Estimates, from a fitted model

Table. ML-estimated IP [eV].
Au0.85Ag0.15S: 6.00
F2Gd2O7Pb2: 7.68
Zn1.8Sn0.2N2: 5.56
RbMgSb: 3.44
K2Li7B2N5: 2.87
K8AlSnSb5: 2.79